Calculated results with some random noise added

| crystal | space group | system | theory | remark | result |
|---|---|---|---|---|---|
| monoclinic HfO2 | - | S on O's site next to Zr on Hf's site | approximate HSE06 | - | ε(0/-1) − E_V 5.21 eV |
| baddeleyite (ZrO2) | - | La on the Zr site | approximate HSE06 | - | (0/-1) level measured from the valence band maximum -0.09 eV |
| hexagonal La2O3 | - | O interstitial | approximate HSE06 | - | transition level above valence band (0/-2) 1.65 eV |
| w-AlN | - | Hf-on-Al substitution directly beside Li on the Al sublattice | approximate HSE06 | - | ε(+1/0) above the valence band maximum 0.77 eV |
| c-Si | - | single Au atom replacing Si next to the Sn-on-Si substitution | approximate HSE06 | at or just beyond a band edge in HSE06 | thermodynamic +2/+1 level above the valence band -0.31 eV |
| 4H-SiC | P63mc | complex of Al at a Si site and substitutional Be on the Si sublattice | approximate HSE06 | - | thermodynamic 0/-1 level above the valence band 0.51 eV |